Properties predicted by machine learning for known or invented materials

| crystal | symmetry | theory | resistivity × MFP along the best axis [×10⁻¹⁶ Ω m²] |
|---|---|---|---|
| Sr2Y3Ga4 | P21/c | ML-r²SCAN | 39 |
| MnNi4Zn | C2/m | ML-r²SCAN | 9 |
| Mn<sub>2</sub>PtN | Pmmn | ML-r²SCAN | 16 |
| MgHfZn<sub>17</sub> | R3m | ML-r²SCAN | 20 |
| Rh<sub>4</sub>Pd<sub>3</sub>Pt | P4/mmm | ML-r²SCAN | 5.1 |
| Sc2ZrAu3 | P4/mmm | ML-r²SCAN | 9 |
| SrRh<sub>2</sub>BAs | I4mm | ML-r²SCAN | 22 |
| Sc5Ni6Ga | Immm | ML-r²SCAN | 9 |
| Ca<sub>2</sub>AgIrN<sub>2</sub> | Pmmm | ML-r²SCAN | 10 |
| Au<sub>5</sub>Pd<sub>2</sub> | C2/c | ML-r²SCAN | 11 |
| Sn<sub>4</sub>Bi<sub>4</sub>Pd<sub>3</sub>RhSe<sub>12</sub> | Amm2 | ML-r2SCAN+rVV10 | 32 |
| Nb<sub>3</sub>Cu<sub>8</sub>Rh | P3m1 | ML-r²SCAN | 16 |
| ThMn<sub>2</sub>Ge<sub>2</sub> | I4/mmm | ML-r²SCAN | 33 |
| Zr3VAl8 | R3m | ML-r²SCAN | 26 |
| La<sub>7</sub>Zr<sub>4</sub>VMo<sub>3</sub>Ir | Pmm2 | ML-r²SCAN | 18 |
| EuPdB<sub>3</sub> | I4mm | ML-r²SCAN | 17 |